Estimated by a model fitted to DFT

Compound, Theory, Remark, W_sep [J m-2]
hexagonal Cd (0001)/hexagonal NbN (101̄0) interface, estimated r2SCAN+rVV10, -, 1
Im-3m Na(100) on R-3m Bi2Se3(0001), estimated r2SCAN+rVV10, this method failed a lab check: work of separation, 0.79
trigonal SiTe₂ (011̄1)/hexagonal NdGa₂ (101̄2) interface, estimated r2SCAN+rVV10, -, 1.7
RuAl(110) on NbN(001) (rock salt structure), estimated r2SCAN+rVV10, "this method has passed no lab check, and failed one on pairs that react", 3.08
tetragonal CoSn₂ (100)/hexagonal CrSb (101̄0) interface, estimated r2SCAN+rVV10, -, 1.2
tetragonal Ta₄N₅ (100)/orthorhombic Ru₂Si (100) interface, estimated r2SCAN+rVV10, -, 3.83
cubic LaPd₃ (110)/rhombohedral KLaS₂ (101̄4) interface, estimated r2SCAN+rVV10, this method failed a lab check: work of separation, 1.38
hexagonal Zr₅Si₃ (101̄0)/cubic Ir (100) interface, estimated r2SCAN+rVV10, -, 6.15
tetragonal InBi (001)/hexagonal Nb₂GaC (0001) interface, estimated r2SCAN+rVV10, -, 2.42
cubic TiIr₃ (111)/triclinic Mg₂V₂O₇ (001) interface, estimated r2SCAN+rVV10, this method failed a lab check: work of separation, 1.45
Im-3m Nb(110) on Pm-3m RbCaF3(100), estimated r2SCAN+rVV10, this method failed a lab check: work of separation, 0.7
C2/c Cu6Sn5(001) on Ibam Na3AgO2(001), estimated r2SCAN+rVV10, this method failed a lab check: work of separation, 1.12
monoclinic CuAl (112̄)/hexagonal Cd (101̄1) interface, estimated r2SCAN+rVV10, -, 1.81
monoclinic MoTe₂ (001)/tetragonal ZrO₂ (101) interface, estimated r2SCAN+rVV10, this method failed a lab check: work of separation, 0.47
Y (0001) coating on YF₃ (001), estimated r2SCAN+rVV10, this method failed a lab check: a work of adhesion's change between two substrates, 1.27
P63/mcm Sc5Ge3(10-10) on P4/nmm LaSF(101), estimated r2SCAN+rVV10, this method failed a lab check: work of separation, 1.77